Estimates for ideal, clean interfaces

Within ML-r²SCAN+rVV10, the Co(0001)/Ti2N(111) interface (remark: this method has passed no lab check, and failed one on pairs that react) is found to have a work of separation of 3.65 J/m². the P6_3mc MoN(11-20)/Pm-3m ScPd3(110) interface was studied in ML-r²SCAN+rVV10, where its work of separation equals 3.22 J/m². Within ML-r²SCAN+rVV10, TiN(001) on Si-ended RuSi(111) (caesium chloride structure) (remark: this method has passed no lab check, and failed one on pairs that react) is found to have a work of separation of 1.79 J/m². the R-3m CaGa2As2(10-14)/Fm-3m RbF(100) interface was studied in ML-r²SCAN+rVV10, where its work of separation equals 0.53 J/m². the P4_132 Ta3Al2C(100)/I4/mmm Ba2HfS4(001) interface was studied in ML-r²SCAN+rVV10 (remark: this method failed a lab check: work of separation), where its work of separation equals 1.7 J/m². Within ML-r²SCAN+rVV10, the P-3m1 ZrTe2(0001)/P-3m1 SrZn2P2(0001) interface (remark: this method failed a lab check: work of separation) is found to have a work of separation of 0.59 J/m². Within ML-r²SCAN+rVV10, the Pnma BaCu2Se2(100)/I4/mmm K2UO4(001) interface is found to have a work of separation of 0.72 J/m². the Pm-3m YbHg(110)/I4/mmm Pr2O2Te(103) interface was studied in ML-r²SCAN+rVV10 (remark: this method failed a lab check: work of separation), where its work of separation equals 1.17 J/m². the P2_1/c NdCuS2(001)/Pm-3m Ca3SnO(110) interface was studied in ML-r²SCAN+rVV10, where its work of separation equals 1 J/m². Within ML-r²SCAN+rVV10, I4/mmm In(001) on P-3m1 SrMg2N2(10-11) (remark: this method failed a lab check: work of separation) is found to have a work of separation of 0.76 J/m². Within ML-r²SCAN+rVV10, the Fm-3m Au(110)/Fm-3m SrF2(110) interface (remark: this method failed a lab check: work of separation) is found to have a work of separation of 0.65 J/m². Within ML-r²SCAN+rVV10, the P6/mmm AlB2(0001)/P2/c ScNbO4(110) interface (remark: this method failed a lab check: work of separation) is found to have a work of separation of 1.13 J/m². the I4/mmm Gd2BiO2(101)/Pnma TlAgTe(100) interface was studied in ML-r²SCAN+rVV10 (remark: this method failed a lab check: work of separation), where its work of separation equals 0.68 J/m². the Pm-3m ScPt3(100)/F-43m GaP(100) interface was studied in ML-r²SCAN+rVV10 (remark: this method failed a lab check: work of separation), where its work of separation equals 3.68 J/m². the Cmc2_1 K2Se3(010)/Fdd2 Ag2O3(010) interface was studied in ML-r²SCAN+rVV10, where its work of separation equals 1.68 J/m². Within ML-r²SCAN+rVV10, the P6_3/mmc Ta2AlC(0001)/P-3m1 CaMg2Sb2(0001) interface (remark: this method failed a lab check: work of separation) is found to have a work of separation of 2.17 J/m².